Estimates from a network trained on simulations for real and hypothetical materials (not simulated directly):

## Bi(0001)–rock salt-type NaF(110) interface
ML-r2SCAN+rVV10 with HSE06 band edges results
electron Schottky barrier: 4.17 eV

## Cd(0001) on HfSiO4(100) (zircon structure)
ML-r2SCAN+rVV10 with HSE06 band edges results
electron Schottky barrier: 2.04 eV

## Os(0001)–orthorhombic perovskite-type YAlO3(010) interface
ML-r2SCAN+rVV10 with HSE06 band edges results
electron Schottky barrier: 4.08 eV

## Ga(010)–rock salt-type CaO(001) interface
ML-r2SCAN+rVV10 with HSE06 band edges results
electron Schottky barrier: 2.86 eV

## Ni(001)–antifluorite-type Li2O(110) interface
ML-r2SCAN+rVV10 with HSE06 band edges results
electron Schottky barrier: 3.47 eV

## Re(0001)–litharge-type SnO(001) interface
ML-r2SCAN+rVV10 with HSE06 band edges results
electron Schottky barrier: -0.17 eV

## K(110) on BaO(001) (rock salt structure)
ML-r2SCAN+rVV10 with HSE06 band edges results
electron Schottky barrier: 0.66 eV

## Mg(0001)–ilmenite-type MgTiO3(10−14) interface
ML-r2SCAN+rVV10 with HSE06 band edges results
electron Schottky barrier: 0.65 eV

## Os(0001)–SiO2(100) (rutile type) interface
ML-r2SCAN+rVV10 with HSE06 band edges results
electron Schottky barrier: 3.04 eV

## Cu(111) on LaInO3(100) (orthorhombic perovskite structure)
ML-r2SCAN+rVV10 with HSE06 band edges results
electron Schottky barrier: 1.58 eV

## Ga(010)–β-YF3-type YF3(010) interface
ML-r2SCAN+rVV10 with HSE06 band edges results
electron Schottky barrier: 4.06 eV

## Ta(110)–fluorite-type SrF2(110) interface
ML-r2SCAN+rVV10 with HSE06 band edges results
electron Schottky barrier: 2.50 eV

## Pb(111) on WO3(001) (monoclinic tungsten trioxide structure)
ML-r2SCAN+rVV10 with HSE06 band edges results
electron Schottky barrier: 0.28 eV

## Al3Sc(111)–rock salt-type NaF(001) interface
ML-r2SCAN+rVV10 with HSE06 band edges results
electron Schottky barrier: 2.82 eV

## Cu3Au(111)–β-YF3-type YF3(111) interface
ML-r2SCAN+rVV10 with HSE06 band edges results
electron Schottky barrier: 4.40 eV

## Mo(110)–scheelite-type SrMoO4(112) interface
ML-r2SCAN+rVV10 with HSE06 band edges results
electron Schottky barrier: 0.79 eV

## Ag(111)–monazite-type LaPO4(010) interface
ML-r2SCAN+rVV10 with HSE06 band edges results
electron Schottky barrier: 3.60 eV

## Ga(010)–rock salt-type KCl(001) interface
ML-r2SCAN+rVV10 with HSE06 band edges results
electron Schottky barrier: 3.62 eV

## Sc(0001)–rutile-type SnO2(101) interface
ML-r2SCAN+rVV10 with HSE06 band edges results
electron Schottky barrier: -0.26 eV

## Cu3Au(111)–Ga2O3(0001) (corundum type) interface
ML-r2SCAN+rVV10 with HSE06 band edges results
electron Schottky barrier: 1.96 eV

## Ir(111)–rutile-type MgF2(110) interface
ML-r2SCAN+rVV10 with HSE06 band edges results
electron Schottky barrier: 3.59 eV

## Zr(0001)–B-type pentoxide-type Ta2O5(111) interface
ML-r2SCAN+rVV10 with HSE06 band edges results
electron Schottky barrier: 0.59 eV

## Ni(111)–rock salt-type NaCl(001) interface
ML-r2SCAN+rVV10 with HSE06 band edges results
electron Schottky barrier: 2.73 eV

## Rh(111)–fluorite-type CaF2(111) interface
ML-r2SCAN+rVV10 with HSE06 band edges results
electron Schottky barrier: 4.21 eV